These calculated values have been blurred a little, so none is exact

Within approximate HSE, the Cu-S pair (Cu_i–S_O) in monoclinic hafnium oxide (space group P2_1/c) (remark: S_O–Cu_i(+6) may not be converged; a level of S_O–Cu_i may be missing) is found to have an E(+4/+6) - E_VBM of 0.97 eV.
Within approximate HSE, a vacancy of Al next to a vacancy of O in θ-Al2O3 (space group C2/m) is found to have an E(+1/+2) - E_VBM of 0.44 eV.
Within approximate HSE, B on N's site next to Mg on B's site in h-BN (space group P63/mmc) is found to have an E(0/+1) - E_VBM of 2.7 eV.